# Neural-network predictions for materials that may not exist

[ML-r2SCAN+rVV10] MoCdSeO6 (2L) (remark: this method failed a lab check): work of separation W_sep = 0.51 J/m2